Estimates, from a fitted model

For each compound: ML-estimated elastic constant C11 [GPa]; ML-estimated linear expansion coefficient [10⁻⁶ K⁻¹]; ML-estimated Debye temperature θ_D [K]; ML-estimated melting point [K]; ML-estimated bulk modulus [GPa]
Ca2.5Tm1.5Bi3 = 90, 15, 187, 1663, 45
InCo = 177, 14, 303, 1304, 120
TiSTe = 97, 16, 234, 1381, 34
NbNi3Pt10 = 330, 10, 275, 1724, 260
Al₀.₈₅Sc₀.₁₅N = 328, 4.8, 834, 2341, 180
Ge₀.₅Sb₀.₅ = 50, 17, 218, 716, 41
Fe₀.₈₉₃Ga₀.₀₅₇O = 242, 12, 470, 1583, 160
V₁.₉Mn₁.₁ = 285, 10, 487, 1827, 180
Fe₀.₆₈Ni₀.₃₂ = 142, 11, 385, 1484, 120
Mn₂CoTi = 187, 13, 429, 1605, 150
Pt₀.₉₈Fe₀.₀₂ = 335, 9, 240, 1896, 290
Mn₀.₃P₀.₇ = 322, 9, 716, 1425, 140
PbMg₀.₇₈V₀.₂₂O₃ = 166, 11, 344, 1326, 100
Al₀.₈Fe₅.₈₂Ga₀.₅W₀.₈₈ = 241, 11, 416, 1546, 180
ZnB₂O₄ = 314, 5.7, 768, 1615, 200
Ba₂FeZn₂P₂O₂ = 140, 13, 287, 1562, 68
La₀.₅₂Gd₀.₄₈ = 53, 9, 154, 1289, 32
Co₀.₂₄Ir₀.₇₆ = 472, 8, 385, 2119, 310
Nb0.2Mo0.8 = 412, 5.8, 423, 2626, 240
LiAl₀.₆₁Zn₀.₃₉ = 82, 26, 463, 865, 45
ZrS1.79Se0.21 = 129, 13, 270, 1573, 40
CrGe₂ = 211, 18, 467, 1200, 120
Ti₀.₀₇V₀.₉₃ = 218, 9, 381, 1923, 160
KV(NaO₂)₂ = 76, 24, 375, 1168, 43